Rough figures, taken from calculations and perturbed at random.

For the W_sep (unrelaxed) of SnW on amorphous Al2O3 (remark: a learned potential made the glass), approximate r2SCAN meta-GGA yields about 0.0 J/m2.
The short answer is that the approximate r2SCAN+rVV10 W_ad (unrelaxed) for monolayer SnO on TaC(100) is about 0.98 J/m2.
This section concerns largely disordered Ir3La on a-HfO2, with 4.5 O/nm² at the interface (remark: a learned potential made the glass), whose W_sep (unrelaxed) in approximate r2SCAN meta-GGA is about 3.05 J/m2.
With exchange and correlation described by approximate r2SCAN+rVV10, the W_ad (unrelaxed) for monolayer phosphorene on Cu3Au(111) is 1.2 J/m2.
With exchange and correlation described by approximate r2SCAN meta-GGA, the W_sep (unrelaxed) for LaZr on a-HfO2 (remark: a learned potential made the glass) is 3.07 J/m2.
The approximate r2SCAN+rVV10 value of the W_ad (unrelaxed) for the Mo(111)/WSSe monolayer (S side down) junction is 2.02 J/m2.
For Ga on amorphous HfSiO4 (remark: a learned potential made the glass), approximate r2SCAN meta-GGA gives the W_sep (unrelaxed) as about 0.10 J/m2.
The short answer is that the approximate r2SCAN meta-GGA W_sep (unrelaxed) for Pb on a-SiO2 (remark: a learned potential made the glass) is 0.3 J/m2.
For the NbS2/MoSi2N4 monolayer junction, the approximate r2SCAN+rVV10 W_ad (unrelaxed) is 0.07 J/m2.
The approximate r2SCAN+rVV10 number for the W_ad (unrelaxed) of the Co(10-10)/WSSe monolayer (S side down) junction is 1.30 J/m2.
In the approximate r2SCAN meta-GGA description of IrZr on amorphous Al2O3 (remark: a learned potential made the glass), the W_sep (unrelaxed) is 3.02 J/m2.
Within the approximate r2SCAN+rVV10 approximation, the W_ad (unrelaxed) for the Al(110)/PbI2 monolayer junction takes the value about 0.73 J/m2.
We report the approximate r2SCAN meta-GGA W_sep (unrelaxed) for Tc3Ni on a-ZrO2 (remark: a learned potential made the glass) as about 2.27 J/m2.
The approximate r2SCAN meta-GGA functional places the W_sep (unrelaxed) for crystalline AuW on a-HfO2, with 2 O/nm² at the interface (remark: a learned potential made the glass) at about 3.35 J/m2.
Approximate r2SCAN+rVV10 predicts the W_ad (unrelaxed) for the Y(0001)/MoSSe monolayer (Se side down) junction to be 2.01 J/m2.
For crystalline Hf3NbN4 on a-ZrO2, with 2 O/nm² at the interface (remark: a learned potential made the glass), the approximate r2SCAN meta-GGA W_sep (unrelaxed) is about 4.55 J/m2.
